Q: What does ML-DFT-HSE06 give for PaO₅P (C2/c, no. 15)?
A: The estimated bandgap is 5.05 eV.

Task: estimate the ML model of a learned potential result for non-crystalline Te₀.₅₃Se₀.₂₃As₀.₁₅Sb₀.₀₉.
Answer: density 5.39 g/cm3

Q: What does ML-HSE06 + SOC give for Zn0.25Cd0.75Se/In0.5Al0.5As0.3125Sb0.6875 on AlAs0.1875Sb0.8125(001) (remark: this method failed a lab check)?
A: The conduction band lineup (In₀.₅Al₀.₅As₀.₃₁₂₅Sb₀.₆₈₇₅ measured from Zn₀.₂₅Cd₀.₇₅Se) is 0.71 eV.

Task: estimate the ML model of the study of a defect (r²SCAN, against HSE06's band edges, with one trapped carrier's self-interaction removed) result for substitutional K on the Ba site (KBa) in ZnBa₈N₆ (P6₃/mcm, no. 193) (remark: further charges may be stable).
Answer: formation energy of the defect with the Fermi level at mid-gap, under growth conditions that favour it 1.34 eV

Task: estimate the ML-DFT-r2SCAN result for Hf₅S₈ (R3̄m, no. 166).
Answer: formation energy per atom -1.75 eV atom⁻¹

Q: What does ML-DFT-r2SCAN give for ScPt2Ga (Cmcm)?
A: The compression modulus is 162 GPa.

Task: estimate the ML-r²SCAN+U result for W₃TlYO₈ (Cmm2, no. 35).
Answer: high-frequency relative permittivity 6.62

Task: estimate the ML-DFT-HSE06 result for Pb₅BaBr₁₂ (C2/m, no. 12).
Answer: high-frequency relative permittivity 4.26